Estimated by a model fitted to DFT

Pnma Cr3C2(001) on P6/mmm TiB2(10-11) | ML-predicted r2SCAN+rVV10 | work of separation 4.57 J/m2
cubic LaMg3(100) grown on orthorhombic YSi(001) | ML-predicted r2SCAN+rVV10 | work of separation 1.87 J/m2
hexagonal LaGa2(0001) grown on hexagonal AuSn(0001) | ML-predicted r2SCAN+rVV10 | work of separation 3.1 J/m2
trigonal SiTe2(0001) grown on cubic TiW(100) [bcc (100)] | ML-predicted r2SCAN+rVV10 | work of separation 3.11 J/m2
Pd(001) coating on Al-terminated Ti2AlN(0001) | ML-predicted r2SCAN+rVV10 (remark: this method has passed no lab check, and failed one on pairs that react) | work of separation 5.06 J/m2
tetragonal CoGa3(111) grown on cubic PtIn2(111) | ML-predicted r2SCAN+rVV10 | work of separation 1.76 J/m2
hexagonal Ta2AlC(0001) grown on orthorhombic PbO(100) | ML-predicted r2SCAN+rVV10 (remark: this method failed a lab check: work of separation) | work of separation 1.28 J/m2
tetragonal Hf2Si(211) grown on hexagonal NbN(10-10) | ML-predicted r2SCAN+rVV10 | work of separation 3.52 J/m2
hexagonal Re(0001) grown on tetragonal MnPt(101) | ML-predicted r2SCAN+rVV10 | work of separation 4.54 J/m2
Li(110) coating on MoO2(100) | ML-predicted r2SCAN+rVV10 (remark: this method has passed no lab check, and failed one on pairs that react) | work of separation 2.39 J/m2
orthorhombic ZnO2H2(101) grown on tetragonal Cs2HgO2(001) | ML-predicted r2SCAN+rVV10 | work of separation 0.46 J/m2
cubic NbRh3(100) grown on cubic Fe3Si(100) | ML-predicted r2SCAN+rVV10 | work of separation 5.72 J/m2
W(100) (Im-3m) grown on cubic MgAu(111) | ML-predicted r2SCAN+rVV10 | work of separation 3.31 J/m2
orthorhombic Ca2Si(001) grown on cubic LiBr(100) | ML-predicted r2SCAN+rVV10 | work of separation 0.55 J/m2
tetragonal TaMoN(001) grown on cubic TlBr(110) | ML-predicted r2SCAN+rVV10 (remark: this method failed a lab check: work of separation) | work of separation 0.82 J/m2
cubic MgAl2O4(100) grown on tetragonal Cu2HgGeS4(001) | ML-predicted r2SCAN+rVV10 | work of separation 1.17 J/m2